compound; symmetry; case; functional; remark; result
BiNbO4; C2/c; Nb on Bi's site, in the growth that favours it most; ML-r2SCAN with HSE06 band edges; further charges may be stable; defect formation energy at mid-gap 0.6 eV
monoclinic indium antimonate (InSbO4); P21/c; C_Sb center, under the most favorable growth conditions for the defect; ML-r2SCAN with HSE06 band edges; further charges may be stable; defect formation energy at mid-gap 4.0 eV
LiBeP; P4/nmm; Ti on Li's site, in the growth that favours it most; ML-r2SCAN with HSE06 band edges; further charges may be stable; defect formation energy at mid-gap 1.6 eV
monoclinic Cd3Se2S; Cc; Be_i center; an ML model of the study of a defect (r2SCAN+rVV10, against HSE06's band edges); further charges may be stable; formation energy of the defect with the Fermi level at mid-gap, under growth conditions that favour it 0.9 eV
tetragonal Sn2ThO4; I41/a; Br_O center; an ML model of the study of a defect (r2SCAN, against HSE06's band edges); further charges may be stable; formation energy of the defect with the Fermi level at mid-gap, under growth conditions that favour it 1.8 eV
cubic germanium (Ge); Fd-3m; H_i center; an ML model of the study of a defect (r2SCAN, against HSE06's band edges); further charges may be stable; formation energy of the defect with the Fermi level at mid-gap, under growth conditions that favour it 2.1 eV
rhombohedral Na4TaNb3O12; R3; Sc_Nb center; an ML model of the study of a defect (r2SCAN, against HSE06's band edges, with one trapped carrier's self-interaction removed); further charges may be stable; formation energy of the defect with the Fermi level at mid-gap, under growth conditions that favour it 0.5 eV
CuMg31O32; P4/mmm; interstitial H; an ML model of the study of a defect (r2SCAN, against HSE06's band edges); further charges may be stable; formation energy of the defect with the Fermi level at mid-gap, under growth conditions that favour it 1.2 eV
tetragonal MgHgCd2Se4; I-42m; Li_Hg center, under the most favorable growth conditions for the defect; ML-r2SCAN+rVV10 with HSE06 band edges; further charges may be stable; defect formation energy at mid-gap 0.4 eV
orthorhombic Na6Nb2TeSO6; Pnma; V_S center, under the most favorable growth conditions for the defect; ML-r2SCAN with HSE06 band edges; further charges may be stable; defect formation energy at mid-gap 1.8 eV
monoclinic BaAgScSe3; P21/m; La_Ba center, under the most favorable growth conditions for the defect; ML-r2SCAN+rVV10 with HSE06 band edges; further charges may be stable; defect formation energy at mid-gap 0.6 eV
tetragonal GaSnCsSiTe4; I-4; Li_i center; an ML model of the study of a defect (r2SCAN, against HSE06's band edges); further charges may be stable; formation energy of the defect with the Fermi level at mid-gap, under growth conditions that favour it 0.8 eV
monoclinic BaGe(PO4)2; C2/m; Ga_Ge center, under the most favorable growth conditions for the defect; ML-r2SCAN with HSE06 band edges; further charges may be stable; defect formation energy at mid-gap -0.6 eV
monoclinic BaSr3P4Se12; P21/c; Sb_P center, under the most favorable growth conditions for the defect; ML-r2SCAN+rVV10 with HSE06 band edges; further charges may be stable; defect formation energy at mid-gap 0.6 eV
trigonal lanthanum sesquioxide (La2O3); P-3m1; Zr_La center, under the most favorable growth conditions for the defect; ML-r2SCAN with HSE06 band edges; further charges may be stable; defect formation energy at mid-gap -0.4 eV
cubic Al8SbAs7; F-43m; V_As center, under the most favorable growth conditions for the defect; ML-r2SCAN with HSE06 band edges; further charges may be stable; defect formation energy at mid-gap 2.7 eV
MnAs2O4; P21/c; I on O's site, in the growth that favours it most; ML-r2SCAN+rVV10 with HSE06 band edges; further charges may be stable; defect formation energy at mid-gap 2.3 eV
cubic thulium dititanate (Tm2Ti2O7); Fd-3m; Nb_Ti center, under the most favorable growth conditions for the defect; ML-r2SCAN with HSE06 band edges; further charges may be stable; defect formation energy at mid-gap -0.1 eV
triclinic Mg4BeZnTe4Se2; P-1; O_Zn center, under the most favorable growth conditions for the defect; ML-r2SCAN with HSE06 band edges; further charges may be stable; defect formation energy at mid-gap 2.7 eV
stannite-type Ag2ZnGeSe4; -; Sb_Ge center, under the most favorable growth conditions for the defect; ML-r2SCAN+rVV10 with HSE06 band edges; further charges may be stable; defect formation energy at mid-gap 0.9 eV
rhombohedral CdInAsS; R3m; H_i center, under the most favorable growth conditions for the defect; ML-r2SCAN+rVV10 with HSE06 band edges; further charges may be stable; defect formation energy at mid-gap 1.3 eV
monoclinic SnNbO4; Cm; S_i center; an ML model of the study of a defect (r2SCAN, against HSE06's band edges); further charges may be stable; formation energy of the defect with the Fermi level at mid-gap, under growth conditions that favour it 2.0 eV
rhombohedral Bi2TeSe2; R-3m; Cl_Se center, under the most favorable growth conditions for the defect; ML-r2SCAN+rVV10 with HSE06 band edges; further charges may be stable; defect formation energy at mid-gap 0.1 eV
CuHg2AlSe4; I-4; Li on Hg's site, in the growth that favours it most; ML-r2SCAN+rVV10 with HSE06 band edges; further charges may be stable; defect formation energy at mid-gap 0.3 eV